These notes report only estimates from a machine-learned model of what the named methods would give, not calculations or measurements. Some random noise has been added.

For the pairing energy (positive = bound) for neutral pair from neutral constituents of a complex of a substitutional magnesium atom and a substitutional magnesium atom in germanium, ML-predicted HSE06 hybrid DFT yields 1.4 eV.
Note on the Sc–Nb complex (Sc_i–Nb_Si) in silicon-I: Eb (neutral pair from neutral constituents, positive means attraction) with ML-predicted HSE06 hybrid DFT is about 1.6 eV.
Checked the ML-predicted HSE06 hybrid DFT cluster binding energy (isolated neutral vacancy and dopants minus the neutral cluster) for a dopant-vacancy complex of composition SGa2V in diamond cubic Si (Fd-3m) and got 5.5 eV.
Here the binding energy (positive if they attract) (between neutral defects) for a pair made of a Si vacancy and Pd in an interstitial position in zinc blende Si0.5Ge0.5 (compositionally ordered alloy) is given by ML-predicted HSE06 hybrid DFT as 2.89 eV.
Note that the ML-predicted HSE06 hybrid DFT Eb (neutral defects, energy cost of separating the pair) for a bismuth atom occupying a germanium lattice site complexed with a bromine atom occupying a germanium lattice site (Bi_{Ge}–Br_{Ge}) in zinc blende SiGe (F-43m, no. 216, ordered alloy phase) is 0.7 eV.
At the ML-predicted HSE06 hybrid DFT level, the total vacancy-dopant binding energy for the vacancy-dopant cluster SnB2V in diamond-cubic germanium (Fd-3m) (remark: all defects neutral) is 0.7 eV.
Result for α-Ge containing an extra H atom between lattice sites attached to a complex of one vacancy and three Bi on adjoining lattice sites, ML-predicted HSE06 hybrid DFT level, incremental binding energy (separate cluster and interstitial minus the combined complex, all neutral): 2.2 eV.
With ML-predicted HSE06 hybrid DFT, the binding energy of the complex (positive if bound) for neutral defects for the (Cr_i + Br_Ge) complex in zinc blende Si0.5Ge0.5 (ordered alloy structure) is 1.84 eV.
In the ML-predicted HSE06 hybrid DFT description of a complex of a fluorine-on-silicon substitution and the chromium interstitial (F_Si–Cr_i) in zinc-blende Si0.5Ge0.5 (atomically ordered alloy), the complex binding energy for neutral pair from neutral constituents (positive means attraction) is 2.3 eV.
The ML-predicted HSE06 hybrid DFT value of the cumulative binding energy for a complex of one vacancy and one N and one Zn on adjoining lattice sites in α-Ge (remark: all defects neutral) is 2.64 eV.
ML-predicted HSE06 hybrid DFT | the Cr$_{\mathrm{Ge}}$–Co$_{\mathrm{Ge}}$ center in diamond-cubic Ge (Fd$\bar{3}$m) | E$_{b}$ (energy cost of separating the pair) for neutral pair from neutral constituents | 0.9 eV
